Output of a DFT surrogate for known or invented materials:

ML-r²SCAN+rVV10 with HSE06 band edges run on Al3Si2As3 [Pmn21], substitutional lanthanum on the aluminum site, growth conditions giving the lowest defect formation energy (remark: further charges may be stable) finished: defect formation energy E^f for a mid-gap Fermi level = 2.5 eV
ML-r²SCAN with HSE06 band edges run on PdBe2Se2S [P-4m2], missing beryllium atom, growth conditions giving the lowest defect formation energy (remark: further charges may be stable) finished: defect formation energy E^f for a mid-gap Fermi level = 1.0 eV
an ML model of the study of a defect (r²SCAN, against HSE06's band edges) run on GeSi4Se4S2 [I-4m2], iron interstitial (remark: further charges may be stable) finished: E_form (mid-gap Fermi level, growth conditions favoring the defect) = 2.1 eV
ML-r²SCAN with HSE06 band edges run on SrCa2O3 (strontium calcium oxide) [P-3m1], calcium on the strontium site, growth conditions giving the lowest defect formation energy (remark: further charges may be stable) finished: defect formation energy E^f for a mid-gap Fermi level = -0.1 eV
ML-r²SCAN with HSE06 band edges run on SrSeO3 [P21/m], substitutional yttrium on the strontium site, growth conditions giving the lowest defect formation energy (remark: further charges may be stable) finished: defect formation energy E^f for a mid-gap Fermi level = 0.8 eV
an ML model of the study of a defect (r²SCAN+rVV10, against HSE06's band edges) run on ScTlSe2 [R-3m], As on Se's site (remark: further charges may be stable) finished: E_form (mid-gap Fermi level, growth conditions favoring the defect) = 0.0 eV
an ML model of the study of a defect (r²SCAN, against HSE06's band edges, with one trapped carrier's self-interaction removed) run on HgZn3S4 (mercury zinc sulfide) [Pmn21], substitutional copper on the zinc site (remark: further charges may be stable) finished: E_form (mid-gap Fermi level, growth conditions favoring the defect) = 0.2 eV
ML-r²SCAN with HSE06 band edges run on SrZnO2 [Pnma], Ho on Sr's site, in the growth that favours it most (remark: further charges may be stable) finished: defect formation energy E^f for a mid-gap Fermi level = 0.0 eV
an ML model of the study of a defect (r²SCAN+rVV10, against HSE06's band edges) run on As2Te2Se [R-3m], interstitial Y (remark: further charges may be stable) finished: E_form (mid-gap Fermi level, growth conditions favoring the defect) = 2.6 eV
an ML model of the study of a defect (r²SCAN, against HSE06's band edges) run on Bi3Ga5O12 [Ia-3d], interstitial H (remark: further charges may be stable) finished: E_form (mid-gap Fermi level, growth conditions favoring the defect) = 1.1 eV
ML-r²SCAN+rVV10 with HSE06 band edges run on KPdSe2 (potassium palladium selenide) [R-3m], selenium on the palladium site, growth conditions giving the lowest defect formation energy (remark: further charges may be stable) finished: defect formation energy E^f for a mid-gap Fermi level = 0.8 eV
ML-r²SCAN with HSE06 band edges run on Ga7V3Zr2Sr6O28 [Cm], native vanadium interstitial, growth conditions giving the lowest defect formation energy (remark: further charges may be stable) finished: defect formation energy E^f for a mid-gap Fermi level = 0.6 eV
ML-r²SCAN+rVV10 with HSE06 band edges run on GaInCuAgTe4 [I-4], hydrogen interstitial, growth conditions giving the lowest defect formation energy (remark: further charges may be stable) finished: defect formation energy E^f for a mid-gap Fermi level = 1.9 eV
ML-r²SCAN with HSE06 band edges run on Cu2La2O2TeS [P4mm], hydrogen interstitial, growth conditions giving the lowest defect formation energy (remark: further charges may be stable) finished: defect formation energy E^f for a mid-gap Fermi level = 1.7 eV
an ML model of the study of a defect (r²SCAN, against HSE06's band edges) run on GaAl3O6 (gallium aluminum oxide) [Cm], bismuth interstitial (remark: further charges may be stable) finished: E_form (mid-gap Fermi level, growth conditions favoring the defect) = 6.6 eV
an ML model of the study of a defect (r²SCAN, against HSE06's band edges) run on AsTaO4 [Pnna], substitutional rhenium on the tantalum site (remark: further charges may be stable) finished: E_form (mid-gap Fermi level, growth conditions favoring the defect) = 0.7 eV